The following values are all machine-learning estimates of the named functional's results, rather than calculations or measurements. Some random noise has been added.

The value we adopt for the ML-estimated HSE06 binding energy (positive if they attract) (between neutral defects) of the O_Ge–Re_Ge complex in diamond-cubic germanium is about 2.26 eV.
This section concerns interstitial molybdenum neighboring a substitutional barium atom in α-Ge, whose binding energy (positive if they attract) (between neutral defects) in ML-estimated HSE06 is 2.3 eV.
Property: pair binding energy for neutral defects (energy released on pairing); system: Al on Ge's site next to Sb on Ge's site in diamond-cubic Ge (Fd-3m); ML-estimated HSE06 value: 1.30 eV.
With exchange and correlation described by ML-estimated HSE06, the pairing energy (neutral pair from neutral constituents, energy released on pairing) for Be$_\text{Ge}$-Mo$_\text{Ge}$ in diamond-cubic germanium (Fd$\bar{3}$m, no. 227) is 0.08 eV.
For an interstitial Mn atom held at the vacancy-centred C2V cluster in silicon-I (remark: all defects neutral), the incremental interstitial binding energy at the ML-estimated HSE06 level of theory is 3.55 eV.
In the ML-estimated HSE06 description of a single N interstitial held at a monovacancy with three Sb substituted in its first shell in diamond-cubic Ge (Fd-3m) (remark: all defects neutral), the incremental interstitial binding energy is 1.4 eV.
At the ML-estimated HSE06 level, the E$_{b}$ (> 0 is attractive) for neutral defects for the (C$_{\mathrm{Si}}$ + Zr$_{\mathrm{i}}$) complex in Si is about 0.23 eV.
